Throughout this document, values are a machine-learned model's estimates of what the named functional would produce, not calculations or measurements. Some random noise has been added.

According to ML-estimated DFT (r2SCAN), the film-substrate work of separation (including relaxation, with the impurity remaining on the surface where it is more stable) for the TiN(001)/Ti-terminated Ti3AlC2(0001) interface with 0.41 ML of Mg (remark: not checked against measurements) equals 1.3 J/m2.
System: Ge on a host lattice site at the junction of TaS2 and Si(001) (remark: an idealized interface); functional: ML-estimated DFT (r2SCAN); minimum segregation energy (interface minus semiconductor interior, at the most favourable site): 0.0 eV.
For As on Si's site next to Zn on Si's site in diamond cubic Si (Fd-3m), the ML-estimated hybrid DFT (HSE06) association energy (neutral pair from neutral constituents, > 0 is attractive) is 2.0 eV.
The ML-estimated r2SCAN+rVV10 number for the relaxed adhesion energy (work per area to split the interface, minimized over which surface keeps the impurity) of the Au(001)/YF3(111) junction incorporating 5.0 atoms/nm² of S (remark: this method failed a lab check: a work of adhesion's change between two substrates) is about 0.4 J/m2.
Within the ML-estimated hybrid DFT (HSE06) approximation, the pair binding energy (neutral pair from neutral constituents, positive if bound) for Ag on Ge's site next to Ag on Si's site in zinc-blende SiGe (F-43m, an ordered alloy) takes the value 0.88 eV.
With the ML-estimated DFT (r2SCAN) functional, the segregation energy (final minus initial energy as the dopant leaves the semiconductor interior for the best interface site) for the ReSi/SiGe(001) heterointerface hosting Mg at a site normally held by Si (remark: an idealized interface) works out to about -2.04 eV.
With the ML-estimated hybrid DFT (HSE06) functional, the interstitial binding energy (relative to the existing neutral cluster and a distant neutral interstitial, positive if bound) for the complex formed when one Nb atom in an interstitial position joins a cluster of one Si substituted next to a vacancy in diamond-cubic germanium works out to 3.20 eV.
Estimated interface segregation energy (referenced to the dopant inside the semiconductor, negative if the best interface site attracts it) for S occupying one Si site at the interface between TiAl3 and Si(001) (remark: an idealized interface) (ML-estimated DFT (r2SCAN)): -1.98 eV.
The table lists the ML-estimated r2SCAN+rVV10 work of separation (relaxed, with the impurity staying on whichever surface gives the lower energy) for W(110) on MoSi2(101) with 1 ML of O between them (remark: this method has passed no lab check, and failed one on pairs that react) as 1.6 J/m2.
Within ML-estimated DFT (r2SCAN), the segregation energy per dopant atom for an extra B atom between lattice sites placed at the Ir2Si-on-Si(111) interface (remark: an idealized interface) comes to about -3.8 eV.
